Surrogate-model predictions for materials that may not exist (not first-principles results):

At the ML-HSE06 level, amorphous Si13Ga5Ge6Se53S23 (remark: a learned potential made the glass) shows a predicted gap without tail states of 2.5 eV. According to ML-HSE06, glassy Si₁₉As₃₉Se₇S₃₅ (at.%) (remark: a learned potential made the glass) has a predicted gap without tail states of 2.5 eV. At the ML-r²SCAN+D3 level, amorphous Ge32Sb7Te61 (remark: a learned potential made the glass) shows a predicted gap without tail states of 0.9 eV. At the ML-HSE06 level, glassy Si0.77La0.23O1.89 (remark: a learned potential made the glass) shows a predicted gap with tail states of 5.8 eV.